Machine-learning estimates, not calculations

With ML-r2SCAN+rVV10, we obtain for cubic Co₂MnSi(111) on a trigonal Nd₂O₂Se(0001) substrate (remark: this method failed a lab check: work of separation) a work of separation of 2.34 J/m².
Calculations on cubic Pb(111) on a tetragonal Dy₂O₂Te(101) substrate with ML-r2SCAN+rVV10 (remark: this method failed a lab check: work of separation) yield a work of separation of 0.65 J/m².
Calculations on CuAu(101) on YB-ended YB2(11−21) (aluminium diboride structure) with ML-r2SCAN+rVV10 (remark: this method has passed no lab check, and failed one on pairs that react) yield a work of separation of 2.51 J/m².
With ML-r2SCAN+rVV10, we obtain for Cmce Ga(111) on I41/amd YPO4(100) (remark: this method failed a lab check: work of separation) a work of separation of 0.62 J/m².
With ML-r2SCAN+rVV10, we obtain for orthorhombic FeAl₆(001) on a cubic Co₂MnSn(111) substrate a work of separation of 4.34 J/m².
With ML-r2SCAN+rVV10, we obtain for hexagonal ZrTe(10-10) on a tetragonal PtS(110) substrate (remark: this method failed a lab check: work of separation) a work of separation of 0.76 J/m².
Calculations on orthorhombic ThSe₂(101) on an orthorhombic GeSe(100) substrate with ML-r2SCAN+rVV10 yield a work of separation of 0.29 J/m².
With ML-r2SCAN+rVV10, we obtain for orthorhombic CaAg(010) on a cubic Mg₂Si(111) substrate (remark: this method failed a lab check: work of separation) a work of separation of 1.11 J/m².